# Values estimated by a neural network for known or invented materials

With an ML model of a learned potential, we obtain for Si19.9Al9.6Sc3.2Ti2.8O64.5 glass a density of 2.48 g/cm³. With an ML model of a learned potential, we obtain for gallium-silicon-selenium glass (12 at.% Ga, 18 at.% Si and 70 at.% Se) a density of 3.66 g/cm³. Calculations on gallium-silicon-arsenic-tellurium-selenium glass (18 at.% Ga, 12 at.% Si, 15 at.% As, 36 at.% Te and 19 at.% Se) with an ML model of a learned potential yield a density of 4.59 g/cm³. With an ML model of a learned potential, we obtain for Si23.8Hf12.3O47.3N16.6 glass a density of 4.02 g/cm³. With an ML model of a learned potential, we obtain for gallium-germanium-arsenic glass (17 at.% Ga, 45 at.% Ge and 38 at.% As) a density of 4.85 g/cm³. With an ML model of a learned potential, we obtain for germanium-silicon-antimony-tellurium-selenium glass (9 at.% Ge, 20 at.% Si, 22 at.% Sb, 27 at.% Te and 22 at.% Se) a density of 4.61 g/cm³. Calculations on silicon-tellurium-selenium glass (18 at.% Si, 18 at.% Te and 64 at.% Se) with an ML model of a learned potential yield a density of 3.92 g/cm³. With an ML model of a learned potential, we obtain for Si23.4Sr14.9O61.7 glass a density of 3.24 g/cm³. Calculations on amorphous Si76Al18Ta6 oxynitride with 28% N with an ML model of a learned potential yield a density of 2.97 g/cm³. With an ML model of a learned potential, we obtain for tellurium-selenium glass (58 at.% Te and 42 at.% Se) a density of 5.27 g/cm³. With an ML model of a learned potential, we obtain for amorphous As94Ti6 oxide a density of 3.55 g/cm³. With an ML model of a learned potential, we obtain for platinum-gallium-tellurium-selenium glass (19 at.% Pt, 19 at.% Ga, 10 at.% Te and 52 at.% Se) a density of 4.96 g/cm³. With an ML model of a learned potential, we obtain for amorphous Sr53Se47 oxide a density of 4.12 g/cm³. Calculations on germanium-silicon-tellurium-selenium glass (6 at.% Ge, 22 at.% Si, 55 at.% Te and 17 at.% Se) with an ML model of a learned potential yield a density of 4.33 g/cm³. Calculations on Si26.2Sr6.3Mg4.4O63.1 glass with an ML model of a learned potential yield a density of 2.72 g/cm³. With an ML model of a learned potential, we obtain for arsenic-selenium glass (72 at.% As and 28 at.% Se) a density of 4.42 g/cm³. With an ML model of a learned potential, we obtain for Sc10.3Al10.3Ta7.5Si7.5O64.5 glass a density of 4.24 g/cm³. With an ML model of a learned potential, we obtain for mercury-tellurium glass (27 at.% Hg and 73 at.% Te) a density of 5.73 g/cm³. Calculations on Si21.7Sr8.6Al7.1O62.6 glass with an ML model of a learned potential yield a density of 2.89 g/cm³. Calculations on Si22.5Al11.2Ti3.8O48.7N13.7 glass with an ML model of a learned potential yield a density of 2.67 g/cm³. With an ML model of a learned potential, we obtain for amorphous Si62La28Ti10 oxide a density of 3.57 g/cm³. With an ML model of a learned potential, we obtain for Si18.7Sr11.8Mg10.2O59.3 glass a density of 3.24 g/cm³. Calculations on gallium-antimony-tellurium-selenium glass (8 at.% Ga, 4 at.% Sb, 76 at.% Te and 12 at.% Se) with an ML model of a learned potential yield a density of 5.59 g/cm³. Calculations on Al21.3Mg14.6Si5.8O58.2 glass with an ML model of a learned potential yield a density of 2.79 g/cm³. Calculations on amorphous Ta63Si19Sr18 oxide with an ML model of a learned potential yield a density of 5.84 g/cm³. With an ML model of a learned potential, we obtain for germanium-arsenic-tellurium-sulfur glass (24 at.% Ge, 7 at.% As, 19 at.% Te and 50 at.% S) a density of 3.38 g/cm³. Calculations on amorphous Ge20Si23Se57 with an ML model of a learned potential yield a density of 3.70 g/cm³. Calculations on Ti19.7Si13.7O66.7 glass with an ML model of a learned potential yield a density of 3.18 g/cm³. Calculations on Mg27.1P11.9Sr2.1O58.9 glass with an ML model of a learned potential yield a density of 3.08 g/cm³. With an ML model of a learned potential, we obtain for Ta17.5Si15.4Zn1.4O45.4N20.4 glass a density of 5.40 g/cm³. Calculations on germanium-silicon-arsenic-sulfur glass (27 at.% Ge, 14 at.% Si, 13 at.% As and 46 at.% S) with an ML model of a learned potential yield a density of 2.97 g/cm³. Calculations on Si19.2Mg15.3Al4.7O60.8 glass with an ML model of a learned potential yield a density of 2.57 g/cm³.